1. Co₅Si (P4/mmm, #123): ML-r²SCAN wavelength of the reflectance dip 461 nm
2. Be₂Cs₂F₇GaO₃Pd₂ (P1̄, #2): ML-r²SCAN volume 15.4 Å^3/atom
3. In₃Ir₂Sr₃ (Cmcm, #63): ML-r²SCAN mean ε2 over 800–2500 nm (interband only, no Drude term) 31.0
4. BaSnRuO5 (P-1): ML-r²SCAN splitting of the top two valence bands 0.157 eV
5. ScMn3Ni2 (Cmmm): ML-r²SCAN intensity reflection coefficient at 633 nm 55.5 %
6. C16H28P2O5Si (P1): ML-r²SCAN+rVV10 electron effective mass for density of states calculations 5.9 m₀
7. Mn₃P₂Pd (Pmc2₁, #26): ML-r²SCAN transport spin polarization Pt 20 %
8. C₂₀H₈Cl₂N₄O₄ (P2₁/c, #14): ML-r²SCAN + spin-orbit coupling energy separation of the spin-split valence bands 0.00 meV
9. C₉H₁₂BSO₄ (P2₁, #4): ML-r²SCAN+rVV10 shifted to the HSE06 gap α at 589 nm (direct transitions only) 0.0 per μm
10. NbNi₃Te₅ (Cm, #8): ML-r²SCAN+rVV10 site magnetic moment (max.) 0.50 μ_B
11. Au₃CuZn (C2/c, #15): ML-r²SCAN percentage of solar radiation absorbed by an opaque slab 18.6 %
12. HgMoO4 (Pbcn): ML-r²SCAN vibrational Helmholtz energy A_vib at 50 K 64.2 meV per atom
13. Ir₇Ni₂Pd₃Ta₄ (Cmmm, #65): ML-r²SCAN E 370 GPa
14. Co₂CrIr (Ama2, #40): ML-r²SCAN energy of cohesion 5.00 eV per atom
15. Cs₂O₅Te₂ (P2₁/c, #14): ML-r²SCAN shifted to the HSE06 gap energy at which direct absorption first reaches 1 per micrometre 4.32 eV
16. Al₃CoCu₆Nd₃O₁₈ (Cm, #8): ML-r²SCAN and HSE06 largest ωLO among the polar modes 774 cm⁻¹